These calculated values have been blurred a little, so none is exact.

The approximate HSE06 value of the complex binding energy (positive = bound) for neutral defects for Hf on Ge's site next to Y on Ge's site in alpha-quartz GeO2 (P3121) (remark: Hf_Ge–Y_Ge(0) is lower with its parts further apart; Y_Ge can rearrange into a lower defect) is about 0.62 eV.
Approximate r2SCAN | Be on Ga's site next to Ga on As's site in zinc-blende GaAs (F-43m) | ε(-1/-2) − E_v | about 1.1 eV
We report the approximate r2SCAN+rVV10 unrelaxed separation energy per unit area for Cu (110)/single-layer α-In2Se3 (octahedral In down) as about 1.34 J/m².
For Fm-3m Ar(110) on P63mc ZnO(11-20), the VBM of Ar relative to ZnO expected from approximate r2SCAN+rVV10 with HSE06 band edges is about -4.30 eV.
With exchange and correlation described by approximate r2SCAN+rVV10, the unrelaxed separation energy per unit area for Td-WTe2/single-layer SnSe is about 0.39 J/m².
The acceptor ionization energy (0/-1) that approximate PBE0 assigns to a pair made of substitutional tantalum on the hafnium site and substitutional yttrium on the hafnium site (TaHf–YHf) in HfZrO4 (Pc, ordered alloy structure) is 5.21 eV.
The approximate r2SCAN number for the maximum saddle-point energy of jumps in which the solute moves of migration of the Al_Ru–V_Ru pair in hcp Ru (P6_3/mmc) is about 0.9 eV.
